# Approximate values from a learned model for known or invented materials (not calculations)

Calculations on TaSn2 (Fddd) with ML-PBEsol yield a bulk resistivity at room temperature of 81 μΩ·cm. With ML-r²SCAN, we obtain for a dilute Sn solute in Mn (I-43m) a solution energy E$_{sol}$ (elemental solute reference) of -0.26 eV. Calculations on the (10-1) surface of Tm2O2(O2) (C2/m) with ML-r²SCAN (remark: 4f levels left out) yield an ionization potential of 5.60 eV. With ML-r²SCAN, we obtain for a (01$\bar{1}$8)-oriented surface of Hf$_{3}$CaN$_{4}$ (R$\bar{3}$m) a surface energy of 1.42 J/m2. With ML-r²SCAN, we obtain for NbLiSe$_{2}$ (P6$_{3}$/mmc) a hole mass of 0.68 m_e. Calculations on MgSe (F-43m) (temperature: 300) with ML-r2SCAN+rVV10 yield a lattice contribution to the thermal conductivity at room temperature (directional average, single isotope per element, r2SCAN + BTE) of 30.1 W m⁻¹ K⁻¹. With ML-r²SCAN, we obtain for a (310)-oriented surface of WAc$_{2}$N$_{4}$ (C2/m) an ionization potential of 3.78 eV. With ML-r²SCAN, we obtain for Sn$_{2}$Ag$_{8}$ZnCa$_{10}$ (Pmm2) an enthalpy of formation of -0.37 eV atom⁻¹. Calculations on I$_\text{O}$ in InBiO$_{3}$ (Pna2$_{1}$) (defect formation energy minimized over growth conditions) with ML-r2SCAN with HSE06 band edges (remark: further charges may be stable) yield a defect formation energy with E$_{F}$ halfway between the VBM and CBM of 3.75 eV. Calculations on kamiokite (Mo$_{3}$Fe$_{2}$O$_{8}$) with ML-HSE06 yield an ε$_{∞}$ of 6.53. With ML-r²SCAN, we obtain for Ga$_{11}$InNb$_{6}$CaO$_{33}$ (P$\bar{1}$) an ε$_{∞}$ of 4.41. With ML-r2SCAN+rVV10, we obtain for a-AlHfSiZrO$_{x}$N$_{y}$ (Al:Hf:Si:Zr = 34:30:27:9, O:N = 81:19) (remark: a learned potential made the glass) an E of 139 GPa. With ML-r²SCAN, we obtain for PtRuBiS$_{2}$O$_{2}$ (C2/c) (remark: without LO-TO splitting) a maximum zone-center phonon frequency (no LO-TO splitting) of 593 cm-1. With ML-HSE06, we obtain for amorphous Se12Ge11Te77 (remark: a learned potential made the glass) a predicted bandgap without tail states of 1.28 eV. Calculations on Ba2Sr2Ga5CoO12Te (C2) with ML-HSE06 yield a predicted band gap of 2.32 eV. With ML-r2SCAN with HSE06 band edges, we obtain for Sr on Ag's site in AgZn3GaS5 (P1) (in the growth that favours it most) (remark: further charges may be stable) a defect formation energy with E$_{F}$ halfway between the VBM and CBM of 1.54 eV. Calculations on the carbon–bismuth anti-site defect pair in Y$_{10}$C$_{3}$Bi$_{4}$ (I4/mmm) (charge: 0) with ML-r²SCAN yield an antisite pair formation energy (nearby sites) of 3.84 eV. With ML-r²SCAN, we obtain for ZrGaScMgN$_{4}$ (P2$_{1}$2$_{1}$2$_{1}$) a modulus of elasticity in shear of 115 GPa. Calculations on a (112)-oriented surface of ZrFeTe$_{3}$ (Pnma) with ML-r2SCAN+rVV10 yield an ionization potential of 4.92 eV. Calculations on GaFe$_{4}$Ti$_{2}$P (P4/mmm) (temperature: 300) with ML-r²SCAN yield a lattice contribution to the thermal conductivity at room temperature (directional average, single isotope per element, r2SCAN + BTE) of 46 W m⁻¹ K⁻¹. Calculations on a-Zr$_{0.52}$Sc$_{0.31}$Lu$_{0.1}$Ti$_{0.07}$O$_{1.795}$ with ML-r2SCAN with HSE06's shift (remark: a learned potential made the glass; this method failed a lab check) yield a predicted Tauc band gap of 4.66 eV. With ML-r²SCAN, we obtain for Sb3La on amorphous HfSiO4 with 4.5 O/nm² between them (remark: a learned potential made the glass; this method failed a lab check) a metal gate effective work function of 4.46 eV. With an ML model of the study of a defect (r2SCAN, against HSE06's band edges), we obtain for Pr$_\text{Na}$ in NaB$_{3}$ (P4/mbm) (remark: further charges may be stable) an energy of formation of the defect with the Fermi energy at the gap centre, in the growth limit that favours it of 3.12 eV. Calculations on Zn$_{16}$RuGa$_{15}$ (R3m) with ML-r2SCAN+rVV10 yield a bulk modulus of 85 GPa. With ML-r2SCAN with HSE06 band edges, we obtain for 6H-SiC(0001) contacted by Mo$_{3}$S$_{4}$ (remark: this method failed a lab check) an E$_{c}$ − E$_{F}$ at the interface of 0.45 eV. With ML-r²SCAN, we obtain for AgYSeO (R$\bar{3}$m) a hole mass of 0.99 m_e. Calculations on the GaAs$_{1-x}$P$_{x}$ (x = 0.375)/ZnSe heterojunction, pseudomorphic on GaAs(110) with ML-HSE06+SOC (remark: this method failed a lab check) yield a ΔE$_{c}$ (ZnSe relative to GaAs$_{0.625}$P$_{0.375}$) of -0.05 eV. With ML-r²SCAN, we obtain for Sn at infinite dilution in Pt a solution energy E$_{sol}$ (elemental solute reference) of -1.45 eV. Calculations on Ga$_\text{Mg}$ in CdMgTe$_{2}$ (Cm) (defect formation energy minimized over growth conditions) with ML-r2SCAN+rVV10 with HSE06 band edges (remark: further charges may be stable) yield a defect formation energy with E$_{F}$ halfway between the VBM and CBM of 0.32 eV. With ML-PBEsol+SOC, we obtain for Ti$_{18}$Ta$_{2}$Ge$_{16}$C (P2$_{1}$) a bulk resistivity at room temperature of 93 μΩ·cm. Calculations on InAlAs$_{2}$(001) contacted by YZn$_{12}$ with ML-r2SCAN with HSE06 band edges (remark: this method failed a lab check) yield an E$_{c}$ − E$_{F}$ at the interface of 0.44 eV. With ML-r2SCAN+rVV10 with HSE06 band edges, we obtain for Ni(001) on SrMoO4(001) (scheelite structure) an E$_{c}$ − E$_{F}$ at the interface of 0.96 eV.